| Crystal | Symmetry | Case | Theory | Remark | Result |
|---|---|---|---|---|---|
| junction between β-Al$_{0.25}$In$_{0.25}$Ga$_{1.5}$O$_3$ and β-Ga$_{1.5}$Al$_{0.5}$O$_3$, (001) orientation, at the in-plane lattice constant of β-In$_{0.25}$Ga$_{1.75}$O$_3$ | - | - | an ML model of a dielectric-dependent hybrid + spin-orbit coupling | this method failed a lab check | valence-band edge of β-Al$_{0.25}$In$_{0.25}$Ga$_{1.5}$O$_3$ above that of β-Al$_{0.5}$Ga$_{1.5}$O$_3$ 0.0 eV |
| P63/mmc Sr(10-10) on P-4m2 InGaP2(100) [zincblende (110)] | - | - | ML-r²SCAN+rVV10 | this method failed a lab check | separation work 1.6 J/m2 |
| YCoO$_2$ | R-3m, no. 166 | interstitial Co | ML-HSE06 | further charges may be stable | (0/-1) thermodynamic transition level above the valence band edge 2.1 eV |
| In0.3125Ga0.6875As/AlAs0.9375Sb0.0625 on InP(001) | - | - | ML-HSE06 + spin-orbit coupling | this method failed a lab check | conduction-band edge of AlAs$_{0.9375}$Sb$_{0.0625}$ above that of In$_{0.3125}$Ga$_{0.6875}$As 0.6 eV |
| BaNaCaAcSe$_4$ | P2$_1$2$_1$2, no. 18 | - | ML-r²SCAN+rVV10 | - | hole effective mass 1.1 m_e |
| Ti$_6$CdS$_2$ | P-62m, no. 189 | - | ML-r²SCAN | - | unscreened plasma frequency 1.9 eV |
| CrAgBr$_2$Cl$_2$ (010) | Pmm2, no. 25 | from the bulk band edges | ML-r²SCAN+U | - | ionisation energy 6.6 eV |
| Sb(0001)/TiO2-terminated cubic perovskite-structured SrTiO$_3$(001) | - | - | ML-r²SCAN+rVV10 with HSE06 band edges | - | electron barrier height 1.1 eV |
| NaBa$_4$Pu$_3$O$_{12}$ | Pmma, no. 51 | - | ML-r²SCAN+U | - | formation energy -3.1 eV atom⁻¹ |
| Li$_2$Y$_9$Sc$_4$Ni$_6$ | I4/mmm, no. 139 | Li/Y site exchange, charge: 0 | ML-r²SCAN | - | formation energy of a close antisite pair 0.4 eV |
| Si(110) contacted by HfNi$_2$Si$_2$ | - | - | ML-r²SCAN with HSE06 band edges | this method failed a lab check | electron barrier height 0.5 eV |
| La$_5$Y$_4$IrSe$_{11}$ | I4/mmm, no. 139 | - | ML-r²SCAN | - | unscreened plasma frequency 2.5 eV |
| H31C28NO9 | P21 | - | ML-GW (G₀W₀@r²SCAN) | - | predicted band gap 5.6 eV |
| monolayer BiOBr supported on VTe$_2$ | - | - | ML-r²SCAN+rVV10 with HSE06 band edges | this method failed a lab check | electron barrier height 0.0 eV |
| Si-Ni-H-O glass (7 at.% Ni, 7 at.% H and 4 at.% O, balance Si, density 2.272 g/cm³) | - | - | ML-r²SCAN+rVV10 | a learned potential made the glass | Young modulus 105 GPa |
| Ge$_6$AlS | P2$_1$/m, no. 11 | - | ML-r²SCAN | - | unscreened plasma frequency 1.6 eV |
| Au$_2$Se bilayer | - | - | ML-r²SCAN+rVV10 | this method failed a lab check | interfacial work of separation 0.37 J/m2 |
| tetragonal GeO$_2$(100)/SrCu$_2$O$_2$(100) heterostructure | - | - | ML-r²SCAN+rVV10 with HSE06 band edges | - | valence-band edge of GeO$_2$ above that of SrCu$_2$O$_2$ -3.2 eV |
| ZnSe(001) contacted by Hf$_5$Sn$_3$ | - | - | ML-r²SCAN with HSE06 band edges | this method failed a lab check | electron barrier height 0.8 eV |
| monolayer WSSe (Se side down) supported on Sb(01-12) | - | - | ML-r²SCAN+rVV10 with HSE06 band edges | this method failed a lab check | electron barrier height 0.9 eV |
| Co(0001)/scheelite-structured CaMoO$_4$(112) | - | - | ML-r²SCAN+rVV10 with HSE06 band edges | - | electron barrier height 0.7 eV |
| MgAl$_2$Te$_4$ | C222, no. 21 | - | ML-HSE06 | - | optical permittivity ε$_{opt}$ 6.4 |
| C$_{19}$H$_{16}$N$_2$O | P-1, no. 2 | - | ML-HSE06 | - | predicted band gap 3.3 eV |
| gallium magnesium zinc oxide glass (Mg/(Ga+Mg+Zn) = 0.29, Zn/(Ga+Mg+Zn) = 0.21) | - | - | ML-r²SCAN+rVV10 | a learned potential made the glass | ρ 4.7 g cm⁻³ |
| junction between SrZrO$_3$ and YBiO$_3$, (001) orientation, at the in-plane lattice constant of BiScO$_3$ | - | - | an ML model of a dielectric-dependent hybrid + spin-orbit coupling | this method failed a lab check | conduction-band edge of YBiO$_3$ above that of SrZrO$_3$ -0.8 eV |
| Zn$_3$TiO$_5$ (01-12) | P-3c1, no. 165 | from the bulk band edges | ML-r²SCAN | - | ionisation energy 5.9 eV |
| SrSc2Si2O7F2 | P-1 | (010) surface, from the bulk band edges | ML-r²SCAN | - | ionisation energy 7.0 eV |
| Bi2Ge2O7 | P21/c | (10-2) surface | ML-r²SCAN | - | ionisation energy 5.7 eV |
| Ti6Ge2N9 | R-3m | - | ML-PBEsol | - | bulk resistivity at room temperature 34 μΩ·cm |
| NaNO$_3$(10-14)/orthorhombic SrZrO$_3$(010) | - | - | ML-r²SCAN+rVV10 | this method failed a lab check | separation work 0.8 J/m2 |
| Am$_2$Ni$_5$Te$_4$Mo | P3m1, no. 156 | - | ML-r²SCAN | - | predicted band gap 0.0 eV |
| H$_{17}$C$_{22}$SN$_4$Cl$_5$O$_5$ | P2$_1$, no. 4 | - | ML-r²SCAN | - | predicted band gap 3.0 eV |